These calculated values have been blurred a little, so none is exact.

The approximate r2SCAN result for the segregation energy from bulk Si0.75Ge0.25 of an interstitial copper impurity at the film-substrate interface of Si0.75Ge0.25 on Si(110) (sheet concentration of 0.6×10¹⁴ atoms/cm²) (remark: the alloy is an ordered stand-in) is about -0.06 eV.
The value we adopt for the approximate HSE06 segregation energy from bulk GaAs of Li as an interstitial at the interface of GaAs on Ge(001) (1.55×10¹⁴ per cm²) is about -0.32 eV.
In this work, the segregation energy from bulk Al0.25Ga0.75As for interfacial Fe occupying Al or Ga lattice sites in the Al0.25Ga0.75As/GaAs(001) heterostructure (sheet concentration of 1.56×10¹⁴ atoms/cm²) at the approximate HSE06 level is about 0.0 eV.
For N substituting for Ge or Si at the Ge/Si(001) heterointerface (sheet concentration of 1.69×10¹⁴ atoms/cm²) (remark: another sort of site lies lower), the interface segregation energy E_seg with respect to bulk Si at the approximate HSE06 level of theory is -0.06 eV.
Estimated interface segregation energy E_seg with respect to bulk Si for the Si0.5Ge0.5/Si(110) heterojunction with N on an interfacial Ge or Si site (sheet concentration of 1.19×10¹⁴ atoms/cm²) (remark: another sort of site lies lower; the alloy is an ordered stand-in) (approximate HSE06): -0.08 eV.
Entry for Al substituting for Ge at the interface between GaAs and the Ge(110) substrate (sheet concentration of 1.46×10¹⁴ atoms/cm²): approximate r2SCAN interface segregation energy E_seg with respect to bulk Ge = -0.20 eV.
Q: What is the approximate HSE06 interface segregation energy E_seg with respect to bulk Ge for Na as an interstitial at the interface of Ge on Si0.25Ge0.75(001) (1.59×10¹⁴ per cm²) (remark: the alloy is an ordered stand-in)? A: about 0.02 eV.
